Approximate values from a learned model.

[ML-r2SCAN+rVV10 with HSE06 band edges] chalcopyrite CuBS2 (110) with a fcc Pt (100) overlayer (remark: this method failed a lab check): Schottky barrier height for electrons = 1.52 eV
[ML-r2SCAN+rVV10 with HSE06 band edges] 4H SiC (0001)A with a fcc Rh (100) overlayer, fit 2 (remark: this method failed a lab check): Schottky barrier height for electrons = 1.84 eV
[ML-r2SCAN+rVV10 with HSE06 band edges] cubic ZnS (110) with a cubic SrHg (110) overlayer (remark: this method failed a lab check): Schottky barrier height for electrons = 1.24 eV
[ML-r2SCAN+rVV10 with HSE06 band edges] rhombohedral MoS2 (0001) with a hexagonal Mo2GaC (0001) overlayer (remark: this method failed a lab check): Schottky barrier height for electrons = 0.56 eV
[ML-r2SCAN+rVV10 with HSE06 band edges] trirutile MgSb2O6 (100) with a bcc Na (110) overlayer (remark: this method failed a lab check): Schottky barrier height for electrons = -0.25 eV
[ML-r2SCAN+rVV10 with HSE06 band edges] cubic LiBr (100) with a kagome CoSn (10-10) overlayer (remark: this method failed a lab check): Schottky barrier height for electrons = 2.90 eV
[ML-r2SCAN+rVV10 with HSE06 band edges] monoclinic HfO2 (10-1) with a hexagonal MoN (10-10) overlayer, fit 2 (remark: this method failed a lab check): Schottky barrier height for electrons = 1.88 eV
[ML-r2SCAN+rVV10 with HSE06 band edges] trigonal CaZn2P2 (0001) with a cubic TiC (100) overlayer (remark: this method failed a lab check): Schottky barrier height for electrons = 1.15 eV
[ML-r2SCAN+rVV10 with HSE06 band edges] tetragonal SnO (001) with a CsCl-type ThTe (110) overlayer (remark: this method failed a lab check): Schottky barrier height for electrons = -0.33 eV
[ML-r2SCAN+rVV10 with HSE06 band edges] orthorhombic MoO3 (100) with a bcc W (110) overlayer (remark: this method failed a lab check): Schottky barrier height for electrons = 0.18 eV
[ML-r2SCAN+rVV10 with HSE06 band edges] orthorhombic GeF2 (101) with a fcc Al (111) overlayer (remark: this method failed a lab check): Schottky barrier height for electrons = 2.05 eV
[ML-r2SCAN+rVV10 with HSE06 band edges] orthorhombic AlGaN2 (100) [wurtzite (11-20)] with a tetragonal NbAs (001) overlayer (remark: this method failed a lab check): Schottky barrier height for electrons = 1.82 eV
[ML-r2SCAN+rVV10 with HSE06 band edges] P63/mmc Cr2AlC(0001) on I4/mmm CaO2(001) (remark: this method failed a lab check): Schottky barrier height for electrons = 3.53 eV
[ML-r2SCAN+rVV10 with HSE06 band edges] rhombohedral Ba3Nb2O8 (01-12) with a tetragonal WSi2 (001) overlayer, fit 3 (remark: this method failed a lab check): Schottky barrier height for electrons = 1.91 eV
[ML-r2SCAN+rVV10 with HSE06 band edges] P-6m2 LiPd(10-10) on P4/nmm BaHCl(001) (remark: this method failed a lab check): Schottky barrier height for electrons = 1.69 eV
[ML-r2SCAN+rVV10 with HSE06 band edges] rhombohedral NaTmS2 (10-14) with a cubic TiN (100) overlayer (remark: this method failed a lab check; 4f levels left out): Schottky barrier height for electrons = 0.55 eV
[ML-r2SCAN+rVV10 with HSE06 band edges] Fm-3m Au(100) on Cmce LaOS(111), fit 2 (remark: this method failed a lab check): Schottky barrier height for electrons = 1.96 eV
[ML-r2SCAN+rVV10 with HSE06 band edges] Cmcm ZrSi2(010) on Pnma SrCaSn(101), fit 3 (remark: this method failed a lab check): Schottky barrier height for electrons = 0.31 eV
[ML-r2SCAN+rVV10 with HSE06 band edges] monoclinic Cu2SiSe3 (010) with a trigonal Ni2In3 (10-10) overlayer, fit 2 (remark: this method failed a lab check): Schottky barrier height for electrons = 0.73 eV
[ML-r2SCAN+rVV10 with HSE06 band edges] orthorhombic Sb2S3 (100) with a 413 MAX phase AlTi4N3 (0001) overlayer (remark: this method failed a lab check): Schottky barrier height for electrons = 0.84 eV
[ML-r2SCAN+rVV10 with HSE06 band edges] Im-3m W(100) on P-3m1 CaMg2As2(0001) (remark: this method failed a lab check): Schottky barrier height for electrons = 0.29 eV
[ML-r2SCAN+rVV10 with HSE06 band edges] cubic AlP (110) with a fcc Al (100) overlayer (remark: this method failed a lab check): Schottky barrier height for electrons = 0.61 eV
[ML-r2SCAN+rVV10 with HSE06 band edges] P6/mmm ThNi2(10-11) on P63/mmc LaSeF(10-10) (remark: this method failed a lab check): Schottky barrier height for electrons = 0.13 eV
[ML-r2SCAN+rVV10 with HSE06 band edges] cubic SrS (100) with a cubic Ir (100) overlayer (remark: this method failed a lab check): Schottky barrier height for electrons = 0.94 eV
[ML-r2SCAN+rVV10 with HSE06 band edges] tetragonal SnO2 (110) with an orthorhombic Ru2Si (001) overlayer (remark: this method failed a lab check): Schottky barrier height for electrons = -0.26 eV
[ML-r2SCAN+rVV10 with HSE06 band edges] Fm-3m NdSb(100) on R-3c RhF3(01-12) (remark: this method failed a lab check; 4f levels left out): Schottky barrier height for electrons = 1.32 eV
[ML-r2SCAN+rVV10 with HSE06 band edges] Fm-3m ScB12(111) on R-3m KDyS2(10-14), fit 2 (remark: this method failed a lab check; 4f levels left out): Schottky barrier height for electrons = 1.07 eV
[ML-r2SCAN+rVV10 with HSE06 band edges] cubic SnF3 (110) with a hexagonal Cr2AlC (0001) overlayer (remark: this method failed a lab check): Schottky barrier height for electrons = 1.48 eV
[ML-r2SCAN+rVV10 with HSE06 band edges] orthorhombic Rb2P3 (111) with an orthorhombic Co2Si (100) overlayer (remark: this method failed a lab check): Schottky barrier height for electrons = 0.65 eV
[ML-r2SCAN+rVV10 with HSE06 band edges] Fm-3m Pt(111) on R-3m CaCN2(01-12) (remark: this method failed a lab check): Schottky barrier height for electrons = 3.17 eV
[ML-r2SCAN+rVV10 with HSE06 band edges] orthorhombic Si2N2O (110) with a tetragonal Zr2Ni (211) overlayer (remark: this method failed a lab check): Schottky barrier height for electrons = 3.35 eV
[ML-r2SCAN+rVV10 with HSE06 band edges] Fm-3m YH2(111) on P3121 BaZnO2(10-10) (remark: this method failed a lab check): Schottky barrier height for electrons = 0.53 eV